{"formula": "CaF₂ (111) contacted by PdCoO₂ (011̄5)", "xc": "ML-r²SCAN+rVV10 with HSE06 band edges", "remark": "this method failed a lab check", "n-type SBH [eV]": 3.7}
{"formula": "R-3m Ti8C5(01-12) on Pnma SrSnO3(010)", "xc": "ML-r²SCAN+rVV10 with HSE06 band edges", "remark": "this method failed a lab check", "n-type SBH [eV]": -0.1}
{"formula": "P63/mmc Nb2GaC(0001) on P-4m2 Ga2AsP(100) [zincblende (110)]", "xc": "ML-r²SCAN+rVV10 with HSE06 band edges", "remark": "this method failed a lab check", "n-type SBH [eV]": 0.8}
{"formula": "Ca₂Si (001) contacted by LiGa (110)", "xc": "ML-r²SCAN+rVV10 with HSE06 band edges", "remark": "this method failed a lab check", "n-type SBH [eV]": 0.5}
{"formula": "Bi₂O₂Te (112) contacted by Yb₃Si₅ (101̄0), coincidence cell 4", "xc": "ML-r²SCAN+rVV10 with HSE06 band edges", "remark": "this method failed a lab check", "n-type SBH [eV]": -0.5}
{"formula": "Cu₂ZnGeSe₄ (103) contacted by VN (100)", "xc": "ML-r²SCAN+rVV10 with HSE06 band edges", "remark": "this method failed a lab check", "n-type SBH [eV]": 0.2}
{"formula": "BAs (111)A contacted by FeRh (100), coincidence cell 3", "xc": "ML-r²SCAN+rVV10 with HSE06 band edges", "remark": "this method failed a lab check", "n-type SBH [eV]": 1.3}
{"formula": "Te₂O₅ (100) contacted by La₂BiO₂ (103)", "xc": "ML-r²SCAN+rVV10 with HSE06 band edges", "remark": "this method failed a lab check", "n-type SBH [eV]": 0.7}
{"formula": "CuAlSe₂ (101) contacted by Au (100)", "xc": "ML-r²SCAN+rVV10 with HSE06 band edges", "remark": "this method failed a lab check", "n-type SBH [eV]": 1.3}
{"formula": "cubic ZnS (110) contacted by HfTe₃ (001)", "xc": "ML-r²SCAN+rVV10 with HSE06 band edges", "remark": "this method failed a lab check", "n-type SBH [eV]": 2.0}
{"formula": "K₂PtCl₆ (111) contacted by rock-salt NbN (100)", "xc": "ML-r²SCAN+rVV10 with HSE06 band edges", "remark": "this method failed a lab check", "n-type SBH [eV]": 0.6}
{"formula": "P4/mmm FePd(100) on Fm-3m PbTe(111)", "xc": "ML-r²SCAN+rVV10 with HSE06 band edges", "remark": "this method failed a lab check", "n-type SBH [eV]": -0.4}
{"formula": "MgBr₂ (0001) contacted by TaN (112̄0) (P6̄2m)", "xc": "ML-r²SCAN+rVV10 with HSE06 band edges", "remark": "this method failed a lab check", "n-type SBH [eV]": 3.3}
{"formula": "B₆As (101̄1) contacted by Al (110)", "xc": "ML-r²SCAN+rVV10 with HSE06 band edges", "remark": "this method failed a lab check", "n-type SBH [eV]": 1.4}
{"formula": "MgMoO₄ (110) contacted by NdSb (100)", "xc": "ML-r²SCAN+rVV10 with HSE06 band edges", "remark": "this method failed a lab check; 4f levels left out", "n-type SBH [eV]": 0.7}
{"formula": "La₂Zr₂O₇ (110) contacted by LaSn₃ (100)", "xc": "ML-r²SCAN+rVV10 with HSE06 band edges", "remark": "this method failed a lab check", "n-type SBH [eV]": 1.3}
{"formula": "Al₃VO₇ (112̄0) (R3m) contacted by In (001)", "xc": "ML-r²SCAN+rVV10 with HSE06 band edges", "remark": "this method failed a lab check", "n-type SBH [eV]": 0.7}
{"formula": "AlInAs₂ (100) [zincblende (110)] contacted by NiAl (111)", "xc": "ML-r²SCAN+rVV10 with HSE06 band edges", "remark": "this method failed a lab check", "n-type SBH [eV]": 0.6}
{"formula": "SrTa₂O₆ (100) contacted by Cu₁₅Si₄ (100)", "xc": "ML-r²SCAN+rVV10 with HSE06 band edges", "remark": "this method failed a lab check", "n-type SBH [eV]": 0.3}
{"formula": "Nb₂O₅ (100) contacted by Pt₃Ge (112)", "xc": "ML-r²SCAN+rVV10 with HSE06 band edges", "remark": "this method failed a lab check", "n-type SBH [eV]": 0.5}
{"formula": "P63/mmc Ti2AlC(0001) on Fm-3m SnTe(100)", "xc": "ML-r²SCAN+rVV10 with HSE06 band edges", "remark": "this method failed a lab check", "n-type SBH [eV]": 0.2}
{"formula": "Fm-3m Co2FeAl(100) on Pnma CaZrO3(010)", "xc": "ML-r²SCAN+rVV10 with HSE06 band edges", "remark": "this method failed a lab check", "n-type SBH [eV]": 2.1}
{"formula": "In₆WO₁₂ (0001) contacted by Ir (111)", "xc": "ML-r²SCAN+rVV10 with HSE06 band edges", "remark": "this method failed a lab check", "n-type SBH [eV]": 0.7}
{"formula": "P63/mmc Zr3Al3C5(0001) on I-42m Cu2CdSnS4(001)", "xc": "ML-r²SCAN+rVV10 with HSE06 band edges", "remark": "this method failed a lab check", "n-type SBH [eV]": 0.4}